Surrogate-model predictions

surrogate HSE run on Al1 N1, S substitutional on N complexed with vanadium at an interstitial site finished: association energy (S_N× + vanadiumᵢ′ -> (S_N–vanadiumᵢ)′, positive if bound) = 0.88 eV
estimated HSE06 run on zinc-blende BAs, Lu occupying one B site adjacent to the In-on-B substitution finished: pair binding energy at total charge 0 = -0.08 eV